# A fitted model's guesses for possibly hypothetical materials

CaGe on AlGaN2(0001) by ML-r2SCAN with HSE06 band edges (remark: this method failed a lab check) -> n-type Schottky barrier 1.0 eV
PdSi(111)/CaH$_{2}$(001) Schottky contact by ML-r2SCAN+rVV10 with HSE06 band edges (remark: this method failed a lab check) -> n-type Schottky barrier 1.5 eV
single-layer Bi$_{2}$Se$_{3}$/As(0001) interface by ML-r2SCAN+rVV10 -> unrelaxed W$_{sep}$ 0.3 J m-2
melt-quenched amorphous GeAsSe (atomic ratio Ge:As:Se = 5:10:85) by ML-r2SCAN+rVV10 (remark: a learned potential made the glass) -> mass density ρ$_{m}$ 4.2 g/cm³